CdSe(000-1) with an YIr overlayer; ML-DFT (r2SCAN); interface energy E_int: -0.81 J m⁻²
YPd3 on AlSb(110); ML-DFT (r2SCAN); interface energy E_int: 0.00 J m⁻²